Output of a DFT surrogate for possibly hypothetical materials:

CaTiO<sub>3</sub>(001) [Pnma] deposited on CaCd<sub>2</sub>P<sub>2</sub>(0001) [P-3m1] / ML-r2SCAN+rVV10 with HSE06 band edges / valence offset (film less substrate) -3.4 eV
TlI(111) [Cmcm] deposited on TiO<sub>2</sub>(100) [P4<sub>2</sub>/mnm] / ML-r2SCAN+rVV10 with HSE06 band edges / valence offset (film less substrate) 2.5 eV
TiO<sub>2</sub>(100) [P4<sub>2</sub>/mnm] deposited on Cu<sub>2</sub>CdGeS<sub>4</sub>(010) [Pmn2<sub>1</sub>] / ML-r2SCAN+rVV10 with HSE06 band edges / valence offset (film less substrate) -2.2 eV
chalcopyrite MgGeAs2(100) deposited on tetragonal Cu2ZnGeS4(001) / ML-r2SCAN+rVV10 with HSE06 band edges / valence offset (film less substrate) 0.4 eV
TiS<sub>3</sub>(101) [P2<sub>1</sub>/m] deposited on In<sub>2</sub>O<sub>3</sub>(110) [Ia-3] / ML-r2SCAN+rVV10 with HSE06 band edges / valence offset (film less substrate) 1.9 eV
Fm-3m Ba2MgWO6(100) on Fd-3m Ge(100), fit 3 / ML-r2SCAN+rVV10 with HSE06 band edges / valence offset (film less substrate) -3.5 eV
CdF<sub>2</sub>(111) [Fm-3m] deposited on SiO<sub>2</sub>(10-10) [P3<sub>2</sub>21] / ML-r2SCAN+rVV10 with HSE06 band edges / valence offset (film less substrate) -1.1 eV
GaSb(110) [F-43m] deposited on CaGa<sub>4</sub>O<sub>7</sub>(20-1) [C2/c] / ML-r2SCAN+rVV10 with HSE06 band edges / valence offset (film less substrate) 3.1 eV